Within ML-hybrid DFT (HSE06), F on Te's site in NaPrTe2 (Fd-3m) (remark: further charges may be stable; 4f levels left out) is found to have a transition level above valence band (+1/0) of 1.6 eV.

A dilute Sn impurity in wolfram was studied in ML-DFT (r2SCAN), where its heat of solution from its element equals 1.8 eV.

CuGaNdBaP7 (C2/c, #15) was studied in ML-DFT (r2SCAN), where its hole mass equals 0.7 m_e.

GaAs/Zn0.1875Mg0.8125S0.5625Se0.4375 on ZnSe(110) was studied in ML-HSE06+SOC (remark: this method failed a lab check), where its hole barrier from the first layer into the second equals 2.0 eV.